# Values estimated by a neural network for known or invented materials (not simulated directly)

ML-r²SCAN+rVV10 run on Li2PbSeO6 (C2) finished: estimated E_g = 1.94 eV